* β-AlGaO3/β-(AlxGa1−x)2O3 (x = 0.375), coherently strained to (001)-oriented β-Al0.5Ga1.5O3: an ML model of a dielectric-dependent hybrid+SOC (remark: this method failed a lab check) E_v(β-AlGaO3) - E_v(β-Al0.75Ga1.25O3) -0.05 eV
* Li3Mg2ZnAs3 in I-4m2, magnesium diffusing interstitially, ion charge: 2, path: the easiest: ML-r2SCAN on a learned potential's paths migration energy barrier 0.58 eV
* B2O3 in Pbcn: ML-r2SCAN+U E_form -2.55 eV atom⁻¹
* TaOCl3 in P63/m: ML-r2SCAN and r2SCAN+rVV10 static relative permittivity 7.3